Ca2Pr3In7Ag8Pt3 (C222) | ML-DFT (r2SCAN) | intrinsic resistivity at 300 K: 31 μΩ cm
PO (Pm-3m) | ML-DFT (r2SCAN) | intrinsic resistivity at 300 K: 22 μΩ cm
La5CdSe4 (I4/m) | ML-DFT (r2SCAN) | intrinsic resistivity at 300 K: 56 μΩ cm
La3VN5 (I4/mcm) | ML-DFT-PBEsol | intrinsic resistivity at 300 K: 115 μΩ cm
Ho2InSi2Pt2Rh (P4/nmm) | ML-DFT-PBEsol | intrinsic resistivity at 300 K: 34 μΩ cm
Y3Ag5Al6 (Immm) | ML-DFT (r2SCAN) | intrinsic resistivity at 300 K: 31 μΩ cm
U3Pb5 (Pmma) | ML-DFT (r2SCAN) | intrinsic resistivity at 300 K: 99 μΩ cm
MgPd2Y (Fm-3m) | ML-DFT (r2SCAN) | intrinsic resistivity at 300 K: 11 μΩ cm
FeRhB (P-3) | ML-DFT-PBEsol | intrinsic resistivity at 300 K: 40 μΩ cm
Zr5As3 (P-1) | ML-DFT-PBEsol | intrinsic resistivity at 300 K: 122 μΩ cm
Dy6Pt16Al7 (Fm-3m) | ML-DFT (r2SCAN) | intrinsic resistivity at 300 K: 58 μΩ cm
ZrCu2 (P6/mmm) | ML-DFT (r2SCAN) | intrinsic resistivity at 300 K: 20 μΩ cm